Machine-learning estimates, not calculations

{"formula": "Fm-3m Pt(100) on I-42d CuAlS2(110)", "xc": "ML-r²SCAN+rVV10", "remark": "this method failed a lab check: work of separation", "separation work [J/m^2]": 2.05}
{"formula": "Pa-3 FeS2(100) on Pna21 CdP2(110)", "xc": "ML-r²SCAN+rVV10", "separation work [J/m^2]": 0.71}
{"formula": "Ni2Si(100) [Pnma] deposited on TaS3(10-1) [P21/m]", "xc": "ML-r²SCAN+rVV10", "separation work [J/m^2]": 1.45}
{"formula": "Pm-3m NbIr3(110) on Fd-3m ZrMo2(110)", "xc": "ML-r²SCAN+rVV10", "separation work [J/m^2]": 6.39}
{"formula": "film of Ce(111) on Si2N2O(110) (sinoite type)", "xc": "ML-r²SCAN+rVV10", "remark": "this method failed its lab check", "ideal work of separation (W_sep) [J/m^2]": 2.62}
{"formula": "NiSi(111) [Pnma] deposited on Pt(100) [Fm-3m]", "xc": "ML-r²SCAN+rVV10", "separation work [J/m^2]": 4.82}
{"formula": "TiSi2(010) [Fddd] deposited on Co(100) [Fm-3m]", "xc": "ML-r²SCAN+rVV10", "separation work [J/m^2]": 4.39}
{"formula": "Fm-3m TbTe(100) on P4/mbm YB4(001)", "xc": "ML-r²SCAN+rVV10", "separation work [J/m^2]": 1.88}
{"formula": "R-3m KTbS2(0001) on I41/amd TbVO4(100)", "xc": "ML-r²SCAN+rVV10", "separation work [J/m^2]": 0.33}
{"formula": "Co(100) [Fm-3m] deposited on Ti2Se(100) [Pnnm]", "xc": "ML-r²SCAN+rVV10", "separation work [J/m^2]": 4.16}
{"formula": "HfB2(11-20) [P6/mmm] deposited on La(110) [Fm-3m]", "xc": "ML-r²SCAN+rVV10", "separation work [J/m^2]": 3.5}
{"formula": "Hf5Te4(110) [I4/m] deposited on FeSi(110) [P213]", "xc": "ML-r²SCAN+rVV10", "remark": "this method failed a lab check: work of separation", "separation work [J/m^2]": 1.81}
{"formula": "Fm-3m Ir(110) on I4/m Nb5Te4(110)", "xc": "ML-r²SCAN+rVV10", "separation work [J/m^2]": 2.86}
{"formula": "Ta2C(0001) [P-3m1] deposited on Cd(10-10) [P63/mmc]", "xc": "ML-r²SCAN+rVV10", "separation work [J/m^2]": 3.33}
{"formula": "YPt2(111) [Fd-3m] deposited on ZnSiO3(100) [C2/c]", "xc": "ML-r²SCAN+rVV10", "remark": "this method failed a lab check: work of separation", "separation work [J/m^2]": 3.32}
{"formula": "MgO2H2(0001) [P-3m1] deposited on Li2Se(111) [Fm-3m]", "xc": "ML-r²SCAN+rVV10", "separation work [J/m^2]": 0.42}
{"formula": "NiGe(101) [Pnma] deposited on NdNbO4(22-1) [C2/c]", "xc": "ML-r²SCAN+rVV10", "remark": "this method failed a lab check: work of separation", "separation work [J/m^2]": 1.23}
{"formula": "film of Pd(001) on B-terminated TiB2(0001) (aluminium diboride type)", "xc": "ML-r²SCAN+rVV10", "remark": "this method has passed no lab check, and failed one on pairs that react", "ideal work of separation (W_sep) [J/m^2]": 4.56}
{"formula": "Au(111) on OsO2(101) (rutile structure)", "xc": "ML-r²SCAN+rVV10", "remark": "this method has passed no lab check, and failed one on pairs that react", "ideal work of separation (W_sep) [J/m^2]": 1.4}
{"formula": "Ti8C5(0001) [R-3m] deposited on W(100) [Im-3m]", "xc": "ML-r²SCAN+rVV10", "separation work [J/m^2]": 5.4}
{"formula": "IrSb3(110) [Im-3] deposited on Cu3VS4(110) [P-43m]", "xc": "ML-r²SCAN+rVV10", "separation work [J/m^2]": 1.18}
{"formula": "Ti3AlC(100) [Pm-3m] deposited on Mo2N(100) [I41/amd]", "xc": "ML-r²SCAN+rVV10", "separation work [J/m^2]": 5.25}
{"formula": "Fm-3m Ir(110) on Fm-3m Cu(100)", "xc": "ML-r²SCAN+rVV10", "separation work [J/m^2]": 4.16}
{"formula": "Fe3O4(100) [Fd-3m] deposited on Ge(100) [Fd-3m]", "xc": "ML-r²SCAN+rVV10", "remark": "this method failed a lab check: work of separation", "separation work [J/m^2]": 1.5}